Machine-learning estimates, not calculations

compound & theory & remark & ideal work of separation [J m⁻²] \\
\hline
film of Ta (110) on SiC (10−10) (4H structure) & ML-r2SCAN+rVV10 & this method failed its lab check & 3.87 \\
I4_1/amd TbVO4 (100) deposited on R-3m RbSmO2 (0001) & ML-r2SCAN+rVV10 & - & 0.58 \\
Pnma Ni2Si (101) deposited on Fm-3m PbF2 (111) & ML-r2SCAN+rVV10 & this method failed a lab check: work of separation & 0.98 \\
Fm-3m NaI(100) on I-42m Zr3GeO8(001) & ML-r2SCAN+rVV10 & - & 0.3 \\
I41/amd YSi2(103) on Pm-3m VRh3(100) & ML-r2SCAN+rVV10 & - & 4.57 \\
Pmmn Cu3Ge (100) deposited on P4_2/n Zr3Ge (100) & ML-r2SCAN+rVV10 & - & 3.15 \\
I-42d ZnSnP2 (110) deposited on R-3m NaErS2 (0001) & ML-r2SCAN+rVV10 & - & 0.28 \\
P-421c Pd4Se(001) on P63/mcm Ti5Si3(0001) & ML-r2SCAN+rVV10 & - & 4.98 \\
P6_3/mcm Ta5N6 (10-10) deposited on I4_1/a CaWO4 (001) & ML-r2SCAN+rVV10 & this method failed a lab check: work of separation & 2.06 \\
Pnma PdGe (011) deposited on I-42d MgGeAs2 (100) & ML-r2SCAN+rVV10 & this method failed a lab check: work of separation & 1.4 \\
C2/m NbSb2(20-1) on Fm-3m Pt(111) & ML-r2SCAN+rVV10 & - & 2.92 \\
Ir(001) on Si-ended RuSi(111) (caesium chloride structure) & ML-r2SCAN+rVV10 & this method has passed no lab check, and failed one on pairs that react & 4.87 \\
P-3m1 MgI2 (0001) deposited on Fm-3m Cs2SnCl6 (111) & ML-r2SCAN+rVV10 & - & 0.2 \\
Pm-3m HfRu (100) deposited on P6_3/mmc Dy (0001) & ML-r2SCAN+rVV10 & - & 4.11 \\
P-31m Ta2N (10-10) deposited on Pnma FeB (001) & ML-r2SCAN+rVV10 & - & 3.93 \\
P4_2/n Zr3Si (100) deposited on Pm-3n Nb3Sn (100) & ML-r2SCAN+rVV10 & - & 4.05 \\
Pm-3m Cu3Au (110) deposited on R-3m LaCuO2 (01-12) & ML-r2SCAN+rVV10 & this method failed a lab check: work of separation & 1.26 \\
Pm-3m TbMg (110) deposited on P-62m TaN (10-11) & ML-r2SCAN+rVV10 & - & 2.72 \\
C2/m CoGe (110) deposited on P6_3/mmc MoS2 (0001) & ML-r2SCAN+rVV10 & this method failed a lab check: work of separation & 0.82 \\
film of Y (0001) on TiC (001) (rock salt structure) & ML-r2SCAN+rVV10 & this method has passed no lab check, and failed one on pairs that react & 2.75 \\
F-43m TiNiSn (110) deposited on P2/c ScTaO4 (110) & ML-r2SCAN+rVV10 & - & 1.29 \\
I4/mmm Nd2O2Te (103) deposited on R-3m KDyS2 (10-14) & ML-r2SCAN+rVV10 & - & 0.99 \\
Fm-3m Pd (100) deposited on P2_1/m Ir4Si5 (001) & ML-r2SCAN+rVV10 & - & 4.39 \\
P63/mmc Tb(10-10) on Cmcm VB(010) & ML-r2SCAN+rVV10 & - & 3.9 \\
P4_2/mnm Bi2MgO6 (110) deposited on Cmc2_1 BaMgF4 (010) & ML-r2SCAN+rVV10 & - & 0.52 \\
P6/mmm CoSn (10-10) deposited on I4/mcm Pt3Ge (211) & ML-r2SCAN+rVV10 & - & 3.2 \\
P4_2/mnm NiF2 (101) deposited on Pnma GeS (100) & ML-r2SCAN+rVV10 & - & 0.39 \\
P63/mmc Co(0001) on Pm-3m SmRh(111) & ML-r2SCAN+rVV10 & - & 3.26 \\
Fd-3m Ge (110) deposited on P-3m1 MgAl2C2 (0001) & ML-r2SCAN+rVV10 & - & 1.24 \\
Pnma GaO2H(100) on R3c BiAlO3(11-20) & ML-r2SCAN+rVV10 & - & 1.89 \\
P2_12_12_1 Ag2GeO3 (010) deposited on I4/mcm KInTe2 (110) & ML-r2SCAN+rVV10 & - & 0.97 \\
P4/mmm MnPt (110) deposited on P6_3/mmc YSF (0001) & ML-r2SCAN+rVV10 & this method failed a lab check: work of separation & 1 \\